Estimated by a model fitted to DFT

La (111)/baddeleyite-structured ZrO2 (−111) interface by estimated r2SCAN+rVV10 (remark: this method failed a lab check: a work of adhesion's change between two substrates) => work of separation 1.54 J/m²
Cmcm YGe(001) on Fm-3m Ir(100) by estimated r2SCAN+rVV10 => work of separation 4.09 J/m²
V (100) on an Y5Ge3 (10-10) substrate by estimated r2SCAN+rVV10 => work of separation 2.84 J/m²
Re (0001) on a Ni2In3 (0001) substrate by estimated r2SCAN+rVV10 => work of separation 2.94 J/m²
ThN (100) on a HfGe2 (021) substrate by estimated r2SCAN+rVV10 => work of separation 1.94 J/m²
I4/m Ti5Se4(100) on R-3c AlF3(10-14) by estimated r2SCAN+rVV10 (remark: this method failed a lab check: work of separation) => work of separation 0.97 J/m²
Pmmn RuB2(110) on R-3m NaHF2(01-12) by estimated r2SCAN+rVV10 (remark: this method failed a lab check: work of separation) => work of separation 0.69 J/m²
Na(110) on NaTaO3(120) (orthorhombic perovskite structure) by estimated r2SCAN+rVV10 (remark: this method failed a lab check: a work of adhesion's change between two substrates) => work of separation 0.71 J/m²